Properties predicted by machine learning for possibly hypothetical materials (not first-principles results)

| formula | symmetry | functional | vibrational free energy at 1000 K [meV/atom] |
|---|---|---|---|
| Mo<sub>3</sub>Sr<sub>2</sub>O<sub>8</sub> | P-1, no. 2 | ML-r²SCAN+U | -231 |
| IrCa<sub>2</sub> | Fm-3m, no. 225 | ML-r²SCAN | -477 |
| Ba2GeC2 | Cmce | ML-r²SCAN | -375 |
| Zn<sub>3</sub>NdK<sub>3</sub>Se<sub>4</sub>F<sub>4</sub> | P4<sub>2</sub>/mmc, no. 131 | ML-r²SCAN | -409 |
| VMn<sub>3</sub>O<sub>6</sub> | Cmc2<sub>1</sub>, no. 36 | ML-r²SCAN | -230 |
| CeZnSc<sub>2</sub>O<sub>6</sub> | P2<sub>1</sub>/c, no. 14 | ML-r²SCAN | -237 |
| Tb<sub>2</sub>O<sub>2</sub>S (terbium oxysulfide) | P-3m1, no. 164 | ML-r²SCAN | -282 |
| TiNiNd<sub>2</sub>O<sub>6</sub> | P3m1, no. 156 | ML-r²SCAN+U | -237 |
| MnHf<sub>2</sub>Ca<sub>2</sub>SrSe<sub>8</sub> | C2/c, no. 15 | ML-r²SCAN | -458 |
| OsSe<sub>2</sub> (osmium diselenide) | C2/c, no. 15 | ML-r²SCAN | -352 |
| BaFeO2 | P4/mmm | ML-r²SCAN+U | -311 |
| HfMoPt | Pnma | ML-r²SCAN | -429 |